Properties predicted by machine learning for real and hypothetical materials (not calculations):

Within ML-HSE06, Ba2Sr2BiSbO (I4mm) is found to have an ion-clamped dielectric constant of 7.71.

Within ML-r2SCAN, largely disordered BaRu deposited on ZrO2 (remark: a learned potential made the glass; this method failed a lab check) is found to have an EWF of 3.46 eV.

Within ML-r2SCAN+rVV10, amorphous Nb2O5-SiO2-Sc2O3-B2O3 (29.9 mol% Nb2O5, 17.3 mol% Sc2O3 and 10.2 mol% B2O3, balance SiO2) (remark: a learned potential made the glass) is found to have a Young's modulus E of 73 GPa.

Dilute-limit Si incorporation in zirconium (Zr) (#194) was studied in ML-r2SCAN, where its heat of solution ΔH_sol from the pure element equals -0.98 eV.

Within ML-r2SCAN, the (01-12) surface of CaCd4S5 (P3m1) (from the bulk band edges) is found to have an ionization potential of 5.93 eV.

V12ReOs3 (#202) was studied in ML-r2SCAN, where its G-modulus equals 105 GPa.

Within ML-r2SCAN+U, a (10-1)-oriented surface of B2V3O6 (#12) is found to have an ionization potential of 3.21 eV.

amorphous Si0.21B0.65N0.14 (2.611 g/cc) was studied in ML-r2SCAN+rVV10 (remark: a learned potential made the glass), where its Young's modulus E equals 262 GPa.